Properties predicted by machine learning for materials that may not exist (not calculations):

Formula  Symmetry  Method  Result
tetragonal AuPd$_2$Si$_2$  P4/mbm, no. 127  ML-DFT-r2SCAN  elastic tensor component C$_{66}$ 49 GPa
hexagonal Zn$_3$Rh$_2$IrSn$_3$  P$\bar{6}$2m, no. 189  ML-DFT-r2SCAN  worst-axis ρ$_{0λ}$ 20 ×10⁻¹⁶ Ω m²
orthorhombic Ti$_3$CrGa$_2$Rh$_5$Au$_6$  I222, no. 23  ML-DFT-r2SCAN  imaginary part of the interband dielectric function at 1 eV 35
Sc5TiCu6  Cmmm  ML-DFT-r2SCAN  imaginary part of the interband dielectric function at 0.5 eV 93
rhombohedral Sr$_2$YZn$_3$  R32, no. 155  ML-DFT-r2SCAN  imaginary part of the interband dielectric function at 3 eV 6.2
C17H17NO4Ca  C2  ML-r2SCAN+rVV10  VB1–VB2 splitting 0.03 eV
monoclinic CaCuTi$_2$O$_6$  C2/c, no. 15  ML-DFT-r2SCAN  max. atomic moment 0.7 μ_B
CsBi(SO4)2  P-3  ML-r2SCAN shifted to the HSE06 gap  Abbe number (ν$_d$) 42